Machine-learning estimates, not calculations

{"compound": "InGaZnO4", "space_group": "P2/m", "system": "+3 state of mobile interstitial P, ordered crystalline", "method": "ML-HSE06", "energy barrier for diffusion (excluding formation) [eV]": 1.79}
{"compound": "MgO", "space_group": "Fm-3m", "system": "P interstitial, q = +5, rock-salt", "method": "estimated r2SCAN", "migration barrier [eV]": 3.38}
{"compound": "AlN", "space_group": "P63mc", "system": "mobile interstitial C, q = 0, wurtzite", "method": "ML-estimated HSE06", "hopping barrier for long-range diffusion [eV]": 1.84}
{"compound": "CaF2", "space_group": "Fm-3m", "system": "Mo migration by the interstitial mechanism, fluorite-type, charge +2", "method": "ML-predicted HSE06", "activation energy for migration [eV]": 1.79}
{"compound": "Sc2O3", "space_group": "Ia-3", "system": "S_O + V_O complex in charge state 0, bixbyite", "method": "ML-HSE06", "migration barrier [eV]": 3.19}
{"compound": "TiO2", "system": "vacancy-assisted Cl on O sites (with V_O), q = +1, rutile", "method": "estimated HSE06", "migration barrier [eV]": 2.57}
{"compound": "YOF", "system": "Zr on interstitial sites carrying total charge +2, rhombohedral", "method": "ML-predicted HSE06", "migration energy [eV]": 1.92}
{"compound": "BAs", "system": "+1 state of mobile interstitial Ge, zinc-blende", "method": "estimated r2SCAN", "long-range migration barrier [eV]": 1.58}
{"compound": "SnO", "system": "mobile interstitial Nb with charge +5, tetragonal", "method": "ML-estimated r2SCAN", "activation energy for migration [eV]": 1.33}
{"compound": "tetragonal SrTiO3", "system": "Ni_int with charge +2", "method": "ML-estimated HSE06", "migration energy [eV]": 2.02}
{"compound": "HfSiO4", "space_group": "I41/amd", "system": "-2 state of Se_O bound to a nearest-neighbour O vacancy, zircon-type", "method": "estimated r2SCAN", "migration barrier [eV]": 4.49}
{"compound": "ZnS", "space_group": "F-43m", "system": "migration of interstitial nickel, zinc-blende, charge +2", "method": "surrogate HSE06", "hopping barrier for long-range diffusion [eV]": 0.78}
{"compound": "zinc-blende ZnTe", "system": "Ge in interstitial configuration in charge state 0", "method": "surrogate r2SCAN", "diffusion barrier [eV]": 0.57}
{"compound": "zinc-blende GaAs", "system": "Te atom at an interstitial site with charge +2", "method": "ML-estimated HSE06", "rate-limiting migration barrier [eV]": 1.32}
{"compound": "SiC", "space_group": "F-43m", "system": "S_Si bound to a nearest-neighbour Si vacancy with charge +2, 3C", "method": "ML-predicted r2SCAN", "diffusion barrier [eV]": 6.25}
{"compound": "Ge", "system": "interstitial Hf atoms, q = +1, diamond-cubic", "method": "ML-r2SCAN", "migration barrier [eV]": 1.83}
{"compound": "LiTaO3", "space_group": "R3c", "system": "migration of interstitial In, rhombohedral, charge +1", "method": "ML-predicted r2SCAN", "long-range migration barrier [eV]": 1.2}
{"compound": "NiSi", "space_group": "Pnma", "system": "In migration by the vacancy mechanism, orthorhombic, on Ni's site, paired with a vacancy of Ni", "method": "ML-predicted r2SCAN", "migration barrier [eV]": 2.56}
{"compound": "cuprite Cu₂O", "system": "interstitial vanadium diffusion, neutral", "method": "ML-predicted HSE06 hybrid DFT", "migration barrier [eV]": 0.73}
{"compound": "BN", "system": "mobile interstitial Bi carrying total charge +1, hexagonal", "method": "ML-predicted r2SCAN", "long-range migration barrier [eV]": 0.19}
{"compound": "Y2O3", "space_group": "Ia-3", "system": "Na interstitial in charge state +1, bixbyite", "method": "ML-estimated r2SCAN", "long-range migration barrier [eV]": 1.33}
{"compound": "GeO2", "system": "P_i with charge +1, rutile", "method": "ML-predicted HSE06", "activation energy for migration [eV]": 1.05}
{"compound": "wurtzite BeO", "system": "interstitial Ge atom, q = 0", "method": "ML-predicted HSE06", "activation energy for migration [eV]": 1.01}
{"compound": "Si", "system": "substitutional Ru on the Si sublattice diffusing with a Si vacancy with charge +1, diamond-cubic", "method": "surrogate HSE06", "migration barrier [eV]": 1.78}